Learned estimates of DFT results for known or invented materials

ML-r2SCAN meta-GGA run on Sn4Mg3Ir2 in P2/m, no. 10 finished: absorption of a small sphere in water (700 to 1350 nm) = 4.91 μm²/μm³
ML-r2SCAN meta-GGA run on ScRhIn in Ibam, no. 72 finished: absorption of a small sphere in water (700 to 1350 nm) = 6.33 μm²/μm³
ML-r2SCAN meta-GGA run on Y3B2S in P-3m1, no. 164 finished: absorption of a small sphere in water (700 to 1350 nm) = 9.4 μm²/μm³
ML-r2SCAN meta-GGA run on LaY2Cu14Si2 in Pmmm, no. 47 finished: absorption of a small sphere in water (700 to 1350 nm) = 3.89 μm²/μm³
ML-r2SCAN meta-GGA run on Sr2ScCu4Sb3 in P-4m2, no. 115 finished: absorption of a small sphere in water (700 to 1350 nm) = 5.88 μm²/μm³
ML-r2SCAN meta-GGA run on Nb8ZnCrSi2B2Te2 in Cmmm, no. 65 finished: absorption of a small sphere in water (700 to 1350 nm) = 4.58 μm²/μm³
ML-r2SCAN meta-GGA run on Ti4IrFe in P4/mmm, no. 123 finished: absorption of a small sphere in water (700 to 1350 nm) = 3.76 μm²/μm³
ML-r2SCAN meta-GGA run on La5PdAl2 in Pbam, no. 55 finished: absorption of a small sphere in water (700 to 1350 nm) = 4.87 μm²/μm³
ML-r2SCAN meta-GGA run on CaScZrIr2 in I-4m2, no. 119 finished: absorption of a small sphere in water (700 to 1350 nm) = 6.77 μm²/μm³
ML-r2SCAN meta-GGA run on SrPd4Ag8 in I4/mmm, no. 139 finished: absorption of a small sphere in water (700 to 1350 nm) = 5.66 μm²/μm³
ML-r2SCAN meta-GGA run on Y4CuC2S in P-6m2, no. 187 finished: absorption of a small sphere in water (700 to 1350 nm) = 5.10 μm²/μm³
ML-r2SCAN meta-GGA run on Ca2InGe5 in Pbam, no. 55 finished: absorption of a small sphere in water (700 to 1350 nm) = 2.02 μm²/μm³
ML-r2SCAN meta-GGA run on Sc3Ti in Imm2, no. 44 finished: absorption of a small sphere in water (700 to 1350 nm) = 5.19 μm²/μm³
ML-r2SCAN meta-GGA run on Be3O in Cmcm finished: absorption of a small sphere in water (700 to 1350 nm) = 5.67 μm²/μm³
ML-r2SCAN meta-GGA run on TaNb5P in P4/mmm, no. 123 finished: absorption of a small sphere in water (700 to 1350 nm) = 3.59 μm²/μm³
ML-r2SCAN meta-GGA run on Y6PdSb2 in P-62m, no. 189 finished: absorption of a small sphere in water (700 to 1350 nm) = 7.17 μm²/μm³
ML-r2SCAN meta-GGA run on La4Fe3Zn in Pmm2, no. 25 finished: absorption of a small sphere in water (700 to 1350 nm) = 4.55 μm²/μm³
ML-r2SCAN meta-GGA run on Sc2BiO in P63/mmc, no. 194 finished: absorption of a small sphere in water (700 to 1350 nm) = 6.45 μm²/μm³
ML-r2SCAN meta-GGA run on Mn7Nb2CoSi20W8 in P3m1 finished: absorption of a small sphere in water (700 to 1350 nm) = 4.03 μm²/μm³
ML-r2SCAN meta-GGA run on Zr2Sc5NiTe8S4 in P-3m1, no. 164 finished: absorption of a small sphere in water (700 to 1350 nm) = 5.01 μm²/μm³
ML-r2SCAN meta-GGA run on Y5Mg4In in P4/mmm, no. 123 finished: absorption of a small sphere in water (700 to 1350 nm) = 5.80 μm²/μm³
ML-r2SCAN meta-GGA run on SrAg6Sn2 in P4/mmm, no. 123 finished: absorption of a small sphere in water (700 to 1350 nm) = 5.81 μm²/μm³
ML-r2SCAN meta-GGA run on La2Ir2Ga3Al in Cm, no. 8 finished: absorption of a small sphere in water (700 to 1350 nm) = 5.68 μm²/μm³
ML-r2SCAN meta-GGA run on Mg4Al24CdFe3 in Pccm, no. 49 finished: absorption of a small sphere in water (700 to 1350 nm) = 2.65 μm²/μm³